The tabulated ML-estimated transverse speed of sound of Zr2Sb is 2400 m/s.